Rough figures, taken from calculations and perturbed at random.

For a Mg dopant on a Hf site in monoclinic hafnium oxide, we find the approximate HSE06 metastable transition level below conduction band (0/-1) to be about 4.53 eV.
Here the metastable transition level below conduction band (-1/-2) for Ge on Al's site next to Y on Al's site in alpha-Al2O3 (R-3c) is given by approximate HSE06 as about 0.70 eV.
Modelling S vacancy in zinc-blende ZnS (F-43m) with approximate HSE06, one finds that the metastable transition level below conduction band (+1/0) is 1.82 eV.
The metastable transition level below conduction band (-1/-2) that approximate HSE06 assigns to S on O's site next to a vacancy of Zn in wurtzite ZnO (P63mc) (remark: S_O–v_Zn can rearrange into a lower defect) is about 1.22 eV.
Question: For a Si-on-Hf antisite next to the H interstitial in hafnon (hafnium silicate), what is the metastable transition level below conduction band (-1/-2) in approximate HSE06? Answer: about -0.1 eV.
